Values estimated by a neural network for real and hypothetical materials (not simulated directly).

At the ML-r2SCAN with HSE06 band edges level, Fe3Si on InP(001) (remark: this method failed a lab check) shows an electron barrier height of 0.3 eV.
According to ML-r2SCAN with HSE06 band edges, the c-BN (001)–Er3Si5 interface (remark: this method failed a lab check; 4f levels left out) has an electron barrier height of 3.3 eV.
At the ML-r2SCAN with HSE06 band edges level, the AlGaN2 (000-1)–Zr2Ni interface (remark: this method failed a lab check) shows an electron barrier height of 1.4 eV.
At the ML-r2SCAN with HSE06 band edges level, the ZnO (0001)–Ta5Si3 interface (remark: this method failed a lab check) shows an electron barrier height of -0.6 eV.